Slide 4: AlAs$_{6}$PSn$_{9}$ at a glance
ML-estimated longitudinal speed of sound: 4.65 km/sec